Surrogate-model predictions

## 4H-SiC (space group P63mc), Bi on Si's site next to S on C's site
ML-predicted HSE06 results
remark: shallow levels aren't counted
CBM-referenced depth of ε(+3/+1): 2.02 eV